- CsVF6 in C2/m: ML-r2SCANh mass density 3.46 g/cc